## Na2MgGeO4 in Pc
ML-r2SCAN+rVV10 results
mean lattice thermal conductivity with one isotope of each element at 300 K by the Boltzmann equation in r2SCAN: 8.1 W/(m K)

## Cu2InGaSeS3 in P1, for T = 300 K
ML-r2SCAN results
isotopically pure lattice thermal conductivity: 6.9 W/(m K)

## Sc2GeSe4 in C2/m
ML-r2SCAN+rVV10 results
mean lattice thermal conductivity with one isotope of each element at 300 K by the Boltzmann equation in r2SCAN: 1.39 W/(m K)

## LiInP2 in P-421m
ML-r2SCAN+rVV10 results
mean lattice thermal conductivity with one isotope of each element at 300 K by the Boltzmann equation in r2SCAN: 4.7 W/(m K)

## KBaNpO4 in I4mm
ML-r2SCAN results
mean lattice thermal conductivity with one isotope of each element at 300 K by the Boltzmann equation in r2SCAN: 2.41 W/(m K)

## Hf3O3N2 in P-1, for T = 300 K
ML-r2SCAN results
isotopically pure lattice thermal conductivity: 11.5 W/(m K)

## TlMnScTe3 in Cmcm
ML-r2SCAN+rVV10 results
mean lattice thermal conductivity with one isotope of each element at 300 K by the Boltzmann equation in r2SCAN: 0.72 W/(m K)

## La2Co2O5 in Pnma, at 300 K
ML-r2SCAN+U results
isotopically pure lattice thermal conductivity: 2.16 W/(m K)

## MgZn2S3 in Imm2
ML-r2SCAN+rVV10 results
mean lattice thermal conductivity with one isotope of each element at 300 K by the Boltzmann equation in r2SCAN: 18.5 W/(m K)

## SrMg2As2 in P31m, at 300 K
ML-r2SCAN+rVV10 results
isotopically pure lattice thermal conductivity: 7.2 W/(m K)

## KNdS2 in R-3m, at 300 K
ML-r2SCAN+rVV10 results
isotopically pure lattice thermal conductivity: 4.6 W/(m K)

## NdPS4 in C2/m, for T = 300 K
ML-r2SCAN+rVV10 results
isotopically pure lattice thermal conductivity: 1.83 W/(m K)

## Li5AlO4 (pentalithium aluminate) in Pbca, temperature: 300
ML-r2SCAN results
mean lattice thermal conductivity with one isotope of each element at 300 K by the Boltzmann equation in r2SCAN: 7.4 W/(m K)

## InFe3HgPtO9 in Cc, at 300 K
ML-r2SCAN+U results
isotopically pure lattice thermal conductivity: 4.1 W/(m K)

## Ba2NBr in R-3m, for T = 300 K
ML-r2SCAN+rVV10 results
isotopically pure lattice thermal conductivity: 1.80 W/(m K)

## Gd2FeRuO7 in P-4m2, for T = 300 K
ML-r2SCAN+U results
isotopically pure lattice thermal conductivity: 3.15 W/(m K)

## MnH2Cl2 in C2/m, at 300 K
ML-r2SCAN+U+rVV10 results
isotopically pure lattice thermal conductivity: 2.81 W/(m K)

## Cs2BaCaPdPb in Pnma
ML-r2SCAN results
mean lattice thermal conductivity with one isotope of each element at 300 K by the Boltzmann equation in r2SCAN: 0.37 W/(m K)

## LiZr2(AsO4)3 in R-3c, for T = 300 K
ML-r2SCAN results
isotopically pure lattice thermal conductivity: 1.26 W/(m K)

## PbHf3O8 in Immm
ML-r2SCAN results
mean lattice thermal conductivity with one isotope of each element at 300 K by the Boltzmann equation in r2SCAN: 12.8 W/(m K)

## La3Ga3BWNO12 in P63, for T = 300 K
ML-r2SCAN results
isotopically pure lattice thermal conductivity: 1.74 W/(m K)

## YO2 in P-1, at 300 K
ML-r2SCAN results
isotopically pure lattice thermal conductivity: 8.1 W/(m K)

## BaGa2SiS6 in P1
ML-r2SCAN results
mean lattice thermal conductivity with one isotope of each element at 300 K by the Boltzmann equation in r2SCAN: 1.16 W/(m K)

## Na3HfCu3Ni3Sn2O12 in I4mm, at 300 K
ML-r2SCAN results
isotopically pure lattice thermal conductivity: 4.6 W/(m K)

## Gd8AgGa7O24 in P-1, temperature: 300
ML-r2SCAN results
mean lattice thermal conductivity with one isotope of each element at 300 K by the Boltzmann equation in r2SCAN: 4.1 W/(m K)

## Cu2MgGeSe3Te in C2/m
ML-r2SCAN results
mean lattice thermal conductivity with one isotope of each element at 300 K by the Boltzmann equation in r2SCAN: 4.0 W/(m K)

## AgZnAlSe3 in Cm, for T = 300 K
ML-r2SCAN+rVV10 results
isotopically pure lattice thermal conductivity: 2.05 W/(m K)

## Ba6Sr3AlZn3N9 in C2, at 300 K
ML-r2SCAN results
isotopically pure lattice thermal conductivity: 1.51 W/(m K)

## BaZn2P2 in C222, temperature: 300
ML-r2SCAN results
mean lattice thermal conductivity with one isotope of each element at 300 K by the Boltzmann equation in r2SCAN: 2.81 W/(m K)

## SrAlCrO4 in Pcca
ML-r2SCAN results
mean lattice thermal conductivity with one isotope of each element at 300 K by the Boltzmann equation in r2SCAN: 8.8 W/(m K)

## Y3ZnAlS7 in P63, for T = 300 K
ML-r2SCAN results
isotopically pure lattice thermal conductivity: 1.65 W/(m K)

## Cs6ZnO4 in Cmcm
ML-r2SCAN results
mean lattice thermal conductivity with one isotope of each element at 300 K by the Boltzmann equation in r2SCAN: 0.59 W/(m K)